Surrogate-model predictions for known or invented materials (not first-principles results).

Calculations on Nb₃V₃RuRh [I4mm, #107] with ML-r2SCAN yield an elastic shear modulus of 80 GPa.
Calculations on MgInAl₂GeN₅ (101̄) [P2₁, #4] with ML-r2SCAN yield a VBM depth below vacuum of 5.14 eV.